| Formula | Symmetry | Case | Functional | Remark | IP [eV] |
|---|---|---|---|---|---|
| CaLaWO₄F₃ | No. 9 | (0 1 0) face, from the bulk band edges | ML-r²SCAN | - | 7.86 |
| Cs3La3Th2P6S22 | P312 | (0001) surface, from the bulk band edges | ML-r²SCAN | - | 4.90 |
| silver molybdenum oxide Ag₂MoO₄ | No. 58 | (0 1 0) face, from the bulk band edges | ML-HSE | - | 7.15 |
| Ba2La2Cr3MoO12 | C2/m | (001) surface, from the bulk band edges | ML-r²SCAN+U | - | 3.02 |
| nickel ruthenium fluoride NiRuF₆ | No. 2 | (0 1 0) face, from the bulk band edges | ML-r²SCAN | - | 7.35 |
| Cs₃Sr₈AlTe₉O₂ | No. 41 | (1 0 0) face, from the bulk band edges | ML-HSE | - | 3.96 |
| Ga₃AsP₂ | No. 9 | (0 1 0) face, from the bulk band edges | ML-r²SCAN+rVV10 | - | 5.34 |
| ScGaF6 | R-3 | (10-14) surface, from the bulk band edges | ML-HSE | - | 12.06 |
| Sb₄Ga₂S₉ | No. 165 | (0001) face, from the bulk band edges | ML-r²SCAN+rVV10 | - | 4.48 |
| lead praseodymium iodide PbPr₂I₂ | No. 166 | (011̄2) face, from the bulk band edges | ML-HSE | 4f levels left out | 4.24 |
| CaCdSSe | No. 160 | (112̄0) face, from the bulk band edges | ML-r²SCAN+rVV10 | - | 5.43 |
| CuMg2InSe4 | Cm | (010) surface, from the bulk band edges | ML-HSE | - | 5.52 |
| InBCO | No. 166 | (011̄2) face, from the bulk band edges | ML-HSE | - | 4.86 |
| zirconium nickel tin fluoride ZrNiSn₃F₁₂ | No. 1 | (1 1 0) face, from the bulk band edges | ML-HSE | - | 7.42 |
| thallium zinc iodide TlZnI₃ | No. 63 | (0 1 0) face, from the bulk band edges | ML-r²SCAN+rVV10 | - | 5.83 |
| cesium gadolinium manganese selenide CsGdMnSe₃ | No. 63 | (0 1 0) face, from the bulk band edges | ML-r²SCAN | - | 3.08 |